Estimates, from a fitted model

Columns: ML-estimated volume modulus [GPa]; ML-estimated enthalpy of formation [eV/at.]
Ni(CAs)2 [Pn-3m]: 45.8, 0.57
PrInSb2: 61, -0.75
Rb2Mg(CO3)2: 49.8, -2.14
Sr1.8Mn0.2CoAg2Se2O2: 65, -1.45
Co2Mo3C: 295, -0.09
Ni7O3: 180, -0.58
Rb2Ni2W3O12 [P2_13]: 54, -2.06
TeH4SO6: 25.8, -1.11
CrSeBr (chromium selenide bromide): 19.3, -0.86
TlBCl4: 12.1, -1.16
Rb2TeSe4: 16.3, -0.68
LaFeAsO0.91F0.09: 88, -2.01
Al2Si0.935O4.408F1.93H0.07 [Pnma]: 168, -3.51
Zr3Si3C: 152, -0.85
Se6Au5: 31.1, -0.02
PdOs4As12: 159, -0.32